Machine-learning estimates:

## orthorhombic ZnMnGeSe4 (Pnma), (201)-oriented surface
an ML model of the study of adsorption in HSE06 (starting from r²SCAN's structures) results
ΔE_S* (HSE06): 0.40 eV

## tetragonal Pd5Cu2Bi (I4/mmm), (114)-oriented surface
ML-r2SCAN meta-GGA results
ΔE_OH* (r2SCAN): 0.26 eV

## orthorhombic Y3Cu2Ge3 (Cmcm), (001)-oriented surface
an ML model of the study of adsorption in HSE06+D4 (starting from r²SCAN's structures) results
ΔE_ads of H (HSE06-D4): -0.81 eV

## BaCa3Se4 (P63/mmc), (0001) surface
an ML model of the study of adsorption in HSE06 (starting from r²SCAN+rVV10's structures) results
ΔE_ads(CO) at the HSE06 level: -0.37 eV